Estimates, from a fitted model

For each compound: ML-estimated thermal conductivity κ [W m⁻¹ K⁻¹]; ML-estimated volume per atom [Å³]; ML-estimated modulus of rigidity [gigapascals]; ML-estimated Debye temperature θ_D [kelvins]; ML-estimated melting point [K]
LaCsGeSe4: 0.73, 32, 11, 159, 1249
HfSnSe: 16, 21, 62, 302, 1764
monoclinic Co3GdCa4O10 (Cm): 2.5, 12.1, 58, 441, 1778
CsAg5O3: 0.8, 20, 11, 146, 959
Li6Cd3Ge2Br16: 0.45, 27, 9, 166, 620
Y4AlSe8: 1.0, 25, 28, 248, 1617
GaNbSe4: 1.8, 25, 21, 220, 1173
Pb5Mn4Ho8O21: 1.7, 14.3, 53, 312, 1761
Zn2PbO4: 4.3, 12.3, 46, 340, 1455
SiTe4Zr4: 2.5, 25, 38, 254, 1879
GaAs0.54P0.46: 20, 21, 50, 381, 1463
Gd2As7S12: 1.2, 22, 19, 232, 905
Al2BaGeSe6: 0.69, 27, 19, 223, 1220
Eu2W4SO14: 2.8, 14.3, 39, 310, 1304
GaKS2: 2.8, 25, 14, 249, 1174
LiY0.65Lu0.35F4: 4.3, 11.8, 36, 398, 1128
LiY0.59Sc0.41F4: 4.2, 11.6, 35, 444, 1075
GaRbSe2: 1.5, 30, 11, 174, 1065
TlPdEu: 24, 24, 23, 161, 1185
cubic NbAsS (F-43m): 7.0, 17.4, 73, 384, 1603
LiAu0.97Er0.03F4: 1.5, 12.8, 15, 225, 626
KGa(WO4)2: 2.7, 16.5, 23, 277, 1269
Ni7B2As6O25: 3.3, 11.1, 54, 499, 1469
monoclinic Sc1.4Yb0.6Si2O7 (C2/m): 5.2, 11.9, 73, 597, 2133